{"formula": "Ca₅SrPd", "sg": "Immm, #71", "xc": "ML-DFT (r2SCAN)", "predicted bandgap [eV]": 0.00}